ML estimates (not simulated directly):

ML-r2SCAN meta-GGA predicts that MgSbTe2I in R-3m has a hole eff. mass of 0.7 m_e. ML-RPBE gives the (110) surface plane of tetragonal Co3Cu5Bi16 in P422, No. 89 an adsorption energy of atomic sulfur at the GGA-RPBE level of -0.3 eV. ML-r2SCAN+rVV10 predicts that amorphous aluminum-selenium-sulfur (37 at.% Al, 26 at.% Se and 37 at.% S) (remark: a learned potential made the glass) has an E_form of -1.0 eV per atom. ML-r2SCAN+rVV10 with HSE06 band edges predicts that the single-layer SnO/TaS2 interface (remark: this method failed a lab check) has an n-type Schottky barrier height of 3.3 eV. ML-HSE06 + SOC predicts that the junction between Zn0.1875Cd0.125Mg0.6875Se and MgS, strained to GaAs (001) (remark: this method failed a lab check) has an electron barrier from Zn0.1875Cd0.125Mg0.6875Se into MgS of 0.5 eV. ML-r2SCAN+rVV10 gives a neutral Se vacancy (V_Se) in monoclinic ordered NdTe0.2Se0.8 in C2/m, No. 12 (Se-rich conditions) a defect formation energy of 4.5 eV. ML-RPBE predicts that the (110) surface plane of cubic TiFeCuAl in F-43m, No. 216 has an adsorption energy of atomic oxygen at the GGA-RPBE level of -1.8 eV. ML-r2SCAN meta-GGA predicts that tetragonal Sc8AgMo4Pt3 in P4/mmm, No. 123 has an incompressibility of 124 GPa. ML-r2SCAN meta-GGA predicts that the FeB4/GaN (0001) metal-semiconductor junction has a specific interfacial energy of 1.9 J/m^2. ML-r2SCAN meta-GGA predicts that orthorhombic Pr2NiSn4 in Pnma, No. 62 has an incompressibility of 71 GPa. ML-r2SCAN meta-GGA predicts that the (11-23) surface of Ni4Sn7As6 in R-3 has a γ_surf of 0.6 J/m^2. ML-RPBE predicts that the (01-1) surface plane of triclinic CaBeHf8C3N7 in P-1, No. 2 has an adsorption energy of COOH calculated with the RPBE functional of -1.1 eV.